Q: What does ML-r2SCAN meta-GGA give for orthorhombic AlPtAc in Pnc2?
A: The imaginary relative permittivity (2nk) at 633 nm is 19.

Task: estimate the ML-r2SCAN+rVV10 result for monoclinic HgCu$_2$SiTe$_3$Se in Cm (at 300 K).
Answer: percentage contribution of tunneling to thermal conductivity 5